Estimated by a model fitted to DFT

{"compound": "InGaZnO4", "space_group": "P2/m", "system": "As_O-Sr_Ga pair, an ordered alloy", "method": "ML-predicted HSE06", "binding energy (positive if they attract) (As_O(+3) + Sr_Ga(-1) → As_O–Sr_Ga(+2)) [eV]": 1.95}
{"compound": "4H-SiC", "system": "nearest-neighbor pair of a F interstitial and Sn on the C site", "method": "ML-predicted HSE06", "binding energy for E_F pinned at the valence band's top [eV]": 0.75}
{"compound": "zincite (ZnO)", "system": "extra, interstitial Ni atom beside an extra, interstitial Mn atom", "method": "surrogate HSE06", "binding energy (positive if they attract) (Mn_i(+1) + Ni_i(+1) → Mn_i–Ni_i(+2)) [eV]": -0.14}
{"compound": "germanium", "system": "substitutional Bi on the Ge sublattice next to a Na interstitial", "method": "ML-estimated HSE06", "pair binding energy for a Fermi level at mid-gap [eV]": -0.26}
{"compound": "silicon", "system": "Ag on Si's site next to Pt on Si's site", "method": "estimated HSE06", "complex binding energy with E_F at mid-gap [eV]": 1.54}
{"compound": "m-HfO2", "system": "nearest-neighbour configuration of Cu occupying one Hf site and Zr occupying one Hf site", "method": "surrogate HSE06", "binding energy in the neutral charge state [eV]": 0.09}
{"compound": "hexagonal La2O3", "system": "Zn on La's site next to interstitial O", "method": "ML-HSE06", "binding energy (attraction positive) for Zn_La(-3) + O_i(-2) → Zn_La–O_i(-5) [eV]": -0.24}
{"compound": "2H-MoS2", "space_group": "P63/mmc", "system": "complex of Na on the Mo sublattice and C substituting for S at nearest-neighbour separation", "method": "ML-predicted HSE06", "binding energy for all-neutral constituents [eV]": 1.91}
{"compound": "alpha-quartz GeO2", "system": "substitutional S on the O site as a nearest neighbour of substitutional As on the Ge site", "method": "surrogate HSE06", "fixed-charge binding energy (q = -1) [eV]": 1.03}
{"compound": "cuprite (Cu2O)", "system": "Fe on Cu's site next to Mo on Cu's site", "method": "ML-predicted HSE06", "binding energy of the complex formed via Fe_Cu(0) + Mo_Cu(0) → Fe_Cu–Mo_Cu(0) [eV]": 0.31}
{"compound": "2H-AlN", "system": "Sc on Al's site next to Zr on Al's site", "method": "ML-predicted HSE06", "binding energy when E_F lies at the valence band's top [eV]": 0.01}
{"compound": "β-Si3N4", "system": "Hf substituting for Si in the first coordination shell of Br at a site normally held by N", "method": "ML-HSE06", "binding energy (positive if they attract) (between neutral defects) [eV]": 0.91}
{"compound": "m-ZrO2", "system": "N_O-Zr_i complex", "method": "ML-HSE06", "complex binding energy, N_O(+1) + Zr_i(+4) → N_O–Zr_i(+5) [eV]": -0.02}
{"compound": "zinc-blende CdTe", "space_group": "F-43m", "system": "complex of an Al_Cd substitution and a Ta_Cd substitution", "method": "estimated HSE06", "fixed-charge binding energy for Al_Cd(+1) + Ta_Cd(+1) → Al_Cd–Ta_Cd(+2) [eV]": -0.21}
{"compound": "rock-salt MgO", "system": "Ti on Mg's site next to interstitial Cl", "method": "ML-estimated HSE06", "binding energy for Ti_Mg(+1) + Cl_i(+1) → Ti_Mg–Cl_i(+2) [eV]": 0.36}
{"compound": "α-Al2O3", "system": "Lu_Al substitution next to Zr in place of one Al atom", "method": "estimated HSE06", "fixed-charge binding energy for Lu_Al(+1) + Zr_Al(+1) → Lu_Al–Zr_Al(+2) [eV]": -0.12}